compound	symmetry	functional	remark	result
TiAl (101) on top of TaN-terminated ε-Fe2N-type Ta2N (11−21)	-	ML-r²SCAN+rVV10	this method failed a lab check	work of separation 3.8 J/m²
Gd2GaSnHg17BiP34	Pmc21	ML-r²SCAN	-	electronic permittivity by r2SCAN 13